Estimated by a model fitted to DFT

Compound & Method & Remark & Result \\
\hline
I4/mcm CoSn2(100) on Fm-3m Au(111) & estimated r2SCAN+rVV10 & - & work of separation (WoS) 1.79 J/m2 \\
Pbam Y4C5(010) on R-3m YOF(0001) & estimated r2SCAN+rVV10 & this method failed a lab check: work of separation & work of separation (WoS) 1.16 J/m2 \\
film of Y(0001) on AlPO₄(101̄2) (berlinite type) & estimated r2SCAN+rVV10 & this method failed a lab check: a work of adhesion's change between two substrates & interfacial cleavage energy 1.94 J/m2 \\
film of Na(110) on TiSi(001) (FeB type) & estimated r2SCAN+rVV10 & this method has passed no lab check, and failed one on pairs that react & interfacial cleavage energy 1.03 J/m2 \\
YSi(111) [Cmcm]/GeTe(100) [Fm3̄m] interface & estimated r2SCAN+rVV10 & this method failed a lab check: work of separation & work of separation (WoS) 1.37 J/m2 \\
Ta₃AlC₂(0001) [P6₃/mmc]/NdCd(111) [Pm3̄m] interface & estimated r2SCAN+rVV10 & - & work of separation (WoS) 3.23 J/m2 \\
CaWO₄(112) [I4₁/a]/ZrSe₂(0001) [P3̄m1] interface & estimated r2SCAN+rVV10 & - & work of separation (WoS) 0.29 J/m2 \\
Pm-3m Cu3Au(100) on Cmcm HfGe2(010) & estimated r2SCAN+rVV10 & - & work of separation (WoS) 3.51 J/m2 \\
Pnma TiSi(110) on Pm-3m PdCu3(100) & estimated r2SCAN+rVV10 & - & work of separation (WoS) 3.1 J/m2 \\
Mo(110) on TiSi2(111) (C49 structure) & estimated r2SCAN+rVV10 & this method has passed no lab check, and failed one on pairs that react & interfacial cleavage energy 4.24 J/m2 \\
HfN(100) [Fm3̄m]/Th(100) [Fm3̄m] interface & estimated r2SCAN+rVV10 & - & work of separation (WoS) 2.15 J/m2 \\
film of CuAu(101) on Y₂Si₂O₇(110) (thortveitite type) & estimated r2SCAN+rVV10 & this method failed a lab check: a work of adhesion's change between two substrates & interfacial cleavage energy 0.89 J/m2 \\
Ga(111) [Cmce]/SrAg₅(101̄0) [P6/mmm] interface & estimated r2SCAN+rVV10 & - & work of separation (WoS) 1.75 J/m2 \\
BN(100) [F4̄3m]/BeSe(100) [F4̄3m] interface & estimated r2SCAN+rVV10 & - & work of separation (WoS) 2.62 J/m2 \\
Hf(0001) on CaF2(110) (fluorite structure) & estimated r2SCAN+rVV10 & this method failed a lab check: a work of adhesion's change between two substrates & interfacial cleavage energy 0.97 J/m2 \\
As(0001) [R3̄m]/TiIr₃(110) [Pm3̄m] interface & estimated r2SCAN+rVV10 & - & work of separation (WoS) 2.72 J/m2 \\